Estimates, from a fitted model

For each compound: ML-estimated band gap [eV]; ML-estimated thermal conductivity k [W/(m K)]; ML-estimated Debye temperature Θ_D [K]
Mg$_{2}$Zn$_{0.2}$Lu$_{2}$Ti$_{0.052}$S$_{5.148}$ | 2.91 2.07 302
Rb$_{2}$H$_{3}$C$_{3}$N$_{3}$S$_{3.6}$O$_{0.4}$ | 3.91 1.17 189
Ce$_{2}$TiSb$_{2}$Te$_{8}$ | 0.22 0.54 177
Pb$_{3}$Ag$_{2}$Zr$_{2}$S$_{8}$ | 1.38 0.66 200
CuYb$_{0.3}$Cr$_{1.7}$O$_{4}$ | 1.58 5.8 508
Y$_{0.1}$Gd$_{0.9}$H$_{3}$ | 2.56 4.02 406
K$_{3}$AsSe$_{3}$S | 2.19 0.75 165
RbCuHfO3 (Cmcm) | 3.07 1.78 286
Cd8PAu5O15F6 | 2.62 1.63 231
Zr$_{0.99}$Cu$_{0.01}$O$_{2}$ | 5.28 7.7 585
Cu2SiF8 | 4.48 2.41 360
K$_{2}$PdN$_{2}$ | 1.14 3.23 266
Pb$_{1.77}$Sn$_{1.23}$O$_{4}$ | 2.78 2.32 302
Al$_{4}$Ag$_{2}$Te$_{7}$ | 2.27 1.33 193
Nb$_{2}$Sb$_{2}$PbO$_{9}$ | 2.93 1.26 353
Gd0.1Y0.9H3 (Fm-3m) | 2.50 4.60 492